# Predictions of a model fitted to DFT for materials that may not exist

Formula	Symmetry	Method	Remark	Result
CsTlCdBr6	P312	ML-r²SCAN+rVV10	-	hole effective mass mp* 7.3 m_0
P-31c Ti6O(0001) on P42/mnm MgF2(100)	-	ML-r²SCAN+rVV10	this method failed a lab check	separation work 1.25 J m⁻²